ML-r²SCAN predicts that an amorphous SiO₂/HfO₂ stack with an oxide layer whose cations are 50% niobium and 50% polonium (remark: a learned potential made the glass; this method failed a lab check; the HfO2 is largely crystalline) has a ΔVT of -0.784 V. ML-HSE predicts that N_{O} in gold(III) oxide (#43) (remark: further charges may be stable) has an acceptor ionization energy (0/−) of 2.04 eV. ML-r²SCAN gives Mn as a dilute alloying solute in gold a solution energy referenced to the solute's elemental chemical potential of -0.88 eV. ML-r²SCAN gives Ag as a dilute alloying solute in platinum a solution energy referenced to the solute's elemental chemical potential of 0.06 eV. ML-r²SCAN gives CuScBi₂ (103) (#129) an E_surf of 0.49 J/m^2. ML-r2SCAN+rVV10 predicts that c-BN(100) covered by rock-salt LiF(100) (remark: this method failed a lab check) has a work of separation (WoS) of 1.01 J/m^2. ML-HSE gives Li2O2 (Pnma) a high-frequency dielectric constant of 2.65. ML-r²SCAN predicts that MoNi₃ in contact with InAlAs₂(110) has a specific interfacial energy of 0.88 J/m^2. ML-r2SCAN+rVV10 with HSE06 band edges gives tetragonal Li₂CN₂(101) with a tetragonal RuIn₃(101) overlayer a hole barrier from RuIn₃ into Li₂CN₂ of 2.21 eV. ML-HSE predicts that Si on Al's site in TlAlAs2 (P-4m2) (remark: further charges may be stable) has a (+/0) donor level above the valence band of 0.79 eV. ML-r2SCAN+rVV10 gives Cs₃BiSe₄ (#14) an estimated band gap of 1.44 eV. ML-r2SCAN0 predicts that Ca(BrO₃)₂·H₂O (#14) (remark: without LO-TO splitting) has a highest-frequency Γ mode without LO–TO splitting of 3775 cm^-1. ML-r²SCAN predicts that SrCuMgF₆ (#6) has a shear modulus G of 28.1 GPa. ML-r2SCAN+rVV10 predicts that amorphous Ga₀.₄₁Zn₀.₃₂In₀.₂₇O₁.₃₄ (remark: a learned potential made the glass) has a modulus of elasticity in tension of 103 GPa. ML-r²SCAN gives Hf₃Cr₃In₂₈Ga₁₄ (#229) a formation energy of -0.01 eV per atom. ML-r2SCAN+D3 predicts that amorphous Ge₀.₂As₀.₁₅Te₀.₆₅ (remark: a learned potential made the glass) has a ΔEf of 0.08 eV per atom.